# Properties predicted by machine learning for real and hypothetical materials

crystal; space group; functional; remark; result
monoclinic HfTa3Si9Ag9Ge2O36; C2, #5; ML-DFT-HSE06; -; predicted band gap 3.68 eV
interface of GaP0.875As0.125 with Al0.375In0.625P, coherently strained to (001)-oriented GaAs0.125P0.875; -; ML-HSE06 with spin–orbit coupling; this method failed a lab check; electron barrier from the first layer into the second -0.34 eV
monoclinic LiCu3MgSi2SeS6; Cc, #9; ML-DFT-HSE06; -; predicted band gap 2.98 eV
interface of GaAs with Ga0.5625Al0.4375As, coherently strained to (001)-oriented InAs; -; ML-HSE06 with spin–orbit coupling; this method failed a lab check; electron barrier from the first layer into the second 0.44 eV
a-(La2O3)0.55(TiO2)0.295(ZrO2)0.155; -; ML-r2SCAN with HSE06's shift; "a learned potential made the glass; this method failed a lab check"; predicted Tauc gap 4.71 eV
amorphous Sn53In28Ga19 oxide; -; ML-r2SCAN+rVV10; a learned potential made the glass; Young's modulus 123 GPa
tetragonal V4GaSnMo4C5; P4/nmm, #129; ML-DFT-PBEsol; -; phonon-limited resistivity at 300 K 38.1 μΩ cm
orthorhombic Fe3C2; Pmmn, #59; ML-DFT-r2SCAN; -; bulk modulus 222 GPa